Properties predicted by machine learning:

ML-r²SCAN+rVV10 run on CaF2(111) deposited on MgO(100) finished: interfacial dipole shift = -0.09 eV
ML-r²SCAN+rVV10 run on NaMgF3(001) deposited on RbBr(110), lattice match 3 finished: interfacial dipole shift = 0.77 eV
ML-r²SCAN+rVV10 run on Y2MoO6(100) deposited on ZnAl2Se4(100) finished: interfacial dipole shift = -0.66 eV
ML-r²SCAN+rVV10 run on ZrH2(101) deposited on Sc2Te3(001) finished: interfacial dipole shift = -0.71 eV
ML-r²SCAN+rVV10 run on TlI(111) deposited on AlSb(111)B finished: interfacial dipole shift = -0.64 eV
ML-r²SCAN+rVV10 run on YPt3(100) deposited on cubic ZrO2(111) finished: interfacial dipole shift = 0.30 eV
ML-r²SCAN+rVV10 run on La4Ti3O12(10-14) deposited on BaTe(100) finished: interfacial dipole shift = -0.45 eV
ML-r²SCAN+rVV10 run on ZnSnAs2(110) deposited on KPrS2(10-14) finished: interfacial dipole shift = 1.32 eV
ML-r²SCAN+rVV10 run on Ba2Nb5O9(001) deposited on CuNbO3(110) finished: interfacial dipole shift = -2.37 eV
ML-r²SCAN+rVV10 run on KNbO3(010) deposited on IrSb3(110) finished: interfacial dipole shift = -0.14 eV
ML-r²SCAN+rVV10 run on RuO2(110) deposited on SrTiO3(110) finished: interfacial dipole shift = 0.41 eV
ML-r²SCAN+rVV10 run on RhSi(100) deposited on GaP(100), lattice match 2 finished: interfacial dipole shift = -0.62 eV
ML-r²SCAN+rVV10 run on Fm-3m ScB12(100) on P3221 SiO2(01-11) finished: interfacial dipole shift = -0.82 eV
ML-r²SCAN+rVV10 run on Fm-3m Ir(111) on C2 BaTi2O5(10-1) finished: interfacial dipole shift = 1.04 eV
ML-r²SCAN+rVV10 run on AlInN2(100) [wurtzite (11-20)] deposited on CuInSe2(103) finished: interfacial dipole shift = -0.60 eV
ML-r²SCAN+rVV10 run on cubic BN(100) deposited on BaSnO3(110), lattice match 3 finished: interfacial dipole shift = 1.24 eV
ML-r²SCAN+rVV10 run on Cr2AlC(0001) deposited on KSmS2(10-14) finished: interfacial dipole shift = 2.06 eV
ML-r²SCAN+rVV10 run on Fm-3m CaS(100) on I4/mmm Sm2O2Te(101) finished: interfacial dipole shift = 0.98 eV
ML-r²SCAN+rVV10 run on Fm-3m HfO2(111) on I-42d CuAlSe2(101) finished: interfacial dipole shift = -1.15 eV
ML-r²SCAN+rVV10 run on GdTaO4(010) deposited on CaZrO3(100) finished: interfacial dipole shift = 0.75 eV
ML-r²SCAN+rVV10 run on NaBr(100) deposited on OsAs2(101) finished: interfacial dipole shift = -0.99 eV
ML-r²SCAN+rVV10 run on P4/mcc NbTe4(100) on Im-3 CoSb3(110) finished: interfacial dipole shift = 0.60 eV
ML-r²SCAN+rVV10 run on K2O(111) deposited on Cu2MgSiSe4(110) finished: interfacial dipole shift = -1.46 eV
ML-r²SCAN+rVV10 run on Nb6C5(021) deposited on RuSb2(110) finished: interfacial dipole shift = -0.88 eV